# Machine-learning estimates for possibly hypothetical materials

At the ML-r2SCAN meta-GGA level, Zr2InGaCu2IrPt in P2/m shows an interband ε2 (5 eV) of 11.9.

According to ML-r2SCAN meta-GGA, Y2SiAgC in P4/mmm has a colour CIELAB (L*) of 71.0.

According to ML-r²SCAN+rVV10, C7H7NO5U in P-1 has a distance to the next valence band of 0.094 eV.

According to ML-r2SCAN meta-GGA, CaAu3Al2 in Pnma has a width of hyperbolic range of 0.000 eV.

According to ML-r²SCAN+U, MgAs2O4 in C2/c has an elastic constant (C66) of 25.4 GPa.

According to ML-r2SCAN meta-GGA, BaLa5Sn3 in P6_3/mcm has a states at Fermi level with spin-orbit coupling of 0.65 per eV per atom.

At the ML-r2SCAN meta-GGA level, BaMgAgPd2 in Imm2 shows a reflectance (450 nm) of 46.3 %.

According to ML-r2SCAN meta-GGA, Li6IrO6 in R-3 has a hole mass (in the ab plane) of 5.7 m_e.